These calculated values have been blurred a little, so none is exact

| Crystal | Space group | Case | Functional | Remark | Result |
|---|---|---|---|---|---|
| α-Al2O3 | - | C_Al-Y_Al complex | approximate HSE06 | C_Al–Y_Al(-4) has rearranged away from the named sites; the host may rearrange around C_Al–Y_Al(-4); the host may rearrange around C_Al(-3) | pair binding energy at total charge -4 2.81 eV |
| silicon | - | complex of substitutional Ga on the Si sublattice and a Ga_Si substitution | approximate HSE06 | - | pair binding energy at total charge -1 0.48 eV |
| monoclinic ZrO2 | P21/c | substitutional Ti on the Zr site directly beside an interstitial O atom | approximate HSE06 | - | binding energy (positive if they attract) (between neutral defects) 0.27 eV |
| HfZrO4 | Pc | nearest-neighbour configuration of Ga on the Hf sublattice and the N-on-O substitution, an ordered alloy | approximate HSE06 | - | binding energy (positive if they attract) (Ga_Hf(-1) + N_O(+3) → Ga_Hf–N_O(+2)) 1.78 eV |
| bixbyite In2O3 | Ia-3 | first-neighbour pair formed by a single Sn atom replacing In and substitutional Ti on the In site | approximate HSE06 | - | binding energy (positive if they attract) (between neutral defects) -0.66 eV |
| monoclinic HfO2 | - | Nb on Hf's site next to a vacancy of Hf | approximate HSE06 | the host may rearrange around Nb_Hf–v_Hf(+1); Nb_Hf–v_Hf can rearrange into a lower defect; the host may rearrange around v_Hf(0) | binding energy (positive if they attract) (Nb_Hf(+1) + v_Hf(0) → Nb_Hf–v_Hf(+1)) 0.55 eV |
| wurtzite GaN | - | F in place of one N atom paired with Mg at a Ga site | approximate HSE06 | - | binding energy of the complex formed via F_N(+2) + Mg_Ga(-1) → F_N–Mg_Ga(+1) 1.94 eV |
| BN | F-43m | N monovacancy with substitutional S on the N site as its nearest neighbour | approximate HSE06 | S_N–v_N(-2) can rearrange into a lower defect; S_N–v_N(-2) has rearranged away from the named sites; S_N–v_N can rearrange into a lower defect; v_N can rearrange into a lower defect | defect-pair binding energy for S_N(+1) + v_N(-1) + 2 e⁻ → S_N–v_N(-2) 4.16 eV |
| wurtzite BeO | - | complex of substitutional boron on the beryllium sublattice and a V_Be vacancy | approximate HSE06 | - | binding energy (positive if they attract) (B_Be(+1) + v_Be(0) → B_Be–v_Be(+1)) 0.53 eV |
| beta-Ga2O3 | C2/m | substitutional Zn on the Ga site and Al substituting for Ga side by side | approximate HSE06 | - | binding energy of the 0 complex 0.1 eV |